A fitted model's guesses for real and hypothetical materials (not calculations):

Compound & Symmetry & Theory & Remark & Result \\
\hline
film of La(0001) (P6$_{3}$/mmc) on AgScSe$_{2}$(10$\bar{1}$0) (P$\bar{3}$m1) & - & ML-r²SCAN+rVV10 with HSE06 band edges & this method failed a lab check & n-SBH 0.29 eV \\
CoLa$_{2}$Rh$_{8}$ & P4/mmm & ML-r2SCAN meta-GGA & - & B$_{0}$ 159 GPa \\
a-Ge$_{0.9}$Hf$_{0.1}$O$_{1.22}$N$_{0.52}$ on a Si$_{3}$Ge substrate & - & ML-r²SCAN with hybrid band edges & a learned potential made the glass; this method failed a lab check & electron barrier from the semiconductor into the insulator 0.59 eV \\
largely disordered MgZn on amorphous Al2O3 with 4.5 O/nm² between them & - & ML-r2SCAN meta-GGA & a learned potential made the glass & W$_{sep}$ (unrelaxed) 3.21 J/m² \\